{"compound": "CaOsF6", "space_group": "No. 62", "method": "ML-r²SCAN", "predicted band gap [eV]": 0.75}
{"compound": "ZrPd3Au4", "space_group": "Immm", "method": "ML-r²SCAN", "shear modulus [GPa]": 50}
{"compound": "Sc3CNS", "space_group": "No. 156", "method": "ML-HSEsol", "predicted band gap [eV]": 0.24}
{"compound": "Cr3FeRe5", "space_group": "No. 148", "method": "ML-r²SCAN", "shear modulus [GPa]": 132}
{"compound": "BiScO3/PbTiO3 on KTaO3(001)", "method": "an ML model of a dielectric-dependent hybrid + SOC", "remark": "this method failed a lab check", "electron barrier from the first layer into the second [eV]": -0.90}
{"compound": "HfTi2TaN4", "space_group": "No. 187", "method": "ML-OFR2", "predicted band gap [eV]": 0.00}
{"compound": "C5H8Cl2O3", "space_group": "No. 4", "method": "ML-r2SCAN+rVV10", "shear modulus [GPa]": 6.3}
{"compound": "Ag(111) on Sc2O3(110) (bixbyite structure)", "method": "ML-r2SCAN+rVV10 with HSE06 band edges", "electron barrier [eV]": 2.60}
{"compound": "W19Ge5", "space_group": "Pmmm", "system": "(001) surface", "method": "ML-r²SCAN", "surface energy [J/m²]": 1.85}
{"compound": "InTa3N6", "space_group": "No. 164", "method": "ML-r²SCAN", "energy of formation [eV per atom]": -0.79}
{"compound": "MgSb4Te7", "space_group": "No. 164", "system": "(10-13)-oriented surface", "method": "ML-r2SCAN+rVV10", "surface energy [J/m²]": 0.41}
{"compound": "Sc3AlP4", "space_group": "No. 65", "method": "ML-r²SCAN", "plasma frequency [eV]": 2.19}
{"compound": "GdHfTa2Bi3O13", "space_group": "No. 146", "method": "ML-r2SCAN+rVV10", "mean electron mass [electron masses]": 1.03}
{"compound": "CaYSr2As4", "space_group": "No. 10", "method": "ML-r2SCAN+rVV10", "plasma frequency [eV]": 2.82}
{"compound": "Li2Sc3H9CN5Cl9", "space_group": "No. 2", "method": "ML-r2SCAN and r2SCAN+rVV10", "static permittivity": 6.28}
{"compound": "AlAs0.5625Sb0.4375/In0.125Al0.75Ga0.125As0.625Sb0.375 heterojunction grown on InAs(001)", "method": "ML-HSE06 + SOC", "remark": "this method failed a lab check", "hole barrier from the first layer into the second [eV]": -0.08}
{"compound": "Ta5Si3", "space_group": "P63/mcm", "system": "Ta migration by the vacancy mechanism, path: the easiest", "method": "ML-r2SCAN on a learned potential's paths", "migration barrier [eV]": 2.33}
{"compound": "AlBe gate on a-HfSiO4", "method": "ML-r²SCAN", "remark": "a learned potential made the glass", "unrelaxed work of separation [J/m²]": 1.56}
{"compound": "Zr2Pd3Ag", "space_group": "R3", "method": "ML-r²SCAN", "predicted band gap [eV]": 0.00}
{"compound": "Na2HgSnTe4", "space_group": "No. 121", "system": "(110)-oriented surface", "method": "an ML model of the study of adsorption in HSE06+D4 (starting from r2SCAN+rVV10's structures)", "adsorption energy of CO by HSE06+D4 [eV]": -0.27}
{"compound": "1L-Sb2Te3/NiAl (110)", "method": "ML-r2SCAN+rVV10 with HSE06 band edges", "remark": "this method failed a lab check", "electron barrier [eV]": -0.26}
{"compound": "PdSeO3", "space_group": "No. 11", "method": "ML-r2SCAN+rVV10", "shear modulus [GPa]": 17.4}
{"compound": "trigonal BaZnO2 (10-10)/rhombohedral ZnGeO3 (0001)", "method": "ML-r2SCAN+rVV10 with HSE06 band edges", "valence offset (film less substrate) [eV]": 1.37}
{"compound": "Cr4Co8Te9As6", "space_group": "No. 12", "method": "ML-GW (G0W0@HSE06)", "predicted band gap [eV]": 0.13}
{"compound": "amorphous Si0.77Sc0.13Y0.07La0.03ON0.59", "method": "ML-r²SCAN", "remark": "a learned potential made the glass", "predicted gap with tail states [eV]": 3.24}
{"compound": "Ba3In2GeSi", "space_group": "No. 44", "method": "ML-r2SCAN, quasi-harmonic to first order", "mean linear thermal expansion at 300 K by r2SCAN [10⁻⁶/K]": 15.5}
{"compound": "NaMn4In2Br11", "space_group": "No. 62", "method": "ML-r2SCAN+U+rVV10", "remark": "without LO-TO splitting", "top optical phonon [cm⁻¹]": 225}
{"compound": "LuSi on AlSb(110)", "method": "ML-r²SCAN", "interface energy [J/m²]": 0.57}
{"compound": "Ag3Ge2", "space_group": "Imma", "method": "ML-r²SCAN", "mean linear thermal expansion at 300 K [ppm/K]": 22.0}
{"compound": "ordered Li0.8Na0.2F", "space_group": "No. 6", "method": "ML-r²SCAN", "shear modulus [GPa]": 29.1}
{"compound": "SnGeCl4", "space_group": "C2/m", "method": "ML-r2SCAN+rVV10", "mean electron mass [electron masses]": 0.58}
{"compound": "Ta8Fe", "space_group": "No. 204", "system": "(211)-oriented surface", "method": "ML-r2SCAN+rVV10", "work function [eV]": 4.10}